{"formula": "Ge1 Mg7 Na1 O32 V15", "sg": "No. 1", "xc": "ML-r²SCAN+U", "valence-band hole effective mass [m₀]": 14.3}